# Values estimated by a neural network for known or invented materials (not first-principles results)

- amorphous Sb51S17Si25Se7: ML-r2SCAN with HSE06's shift (remark: a learned potential made the glass; this method failed a lab check) predicted Tauc gap 0.46 eV
- amorphous W0.8Zr0.2O2.18N0.41: ML-r2SCAN+rVV10 (remark: a learned potential made the glass) Young's modulus 64 GPa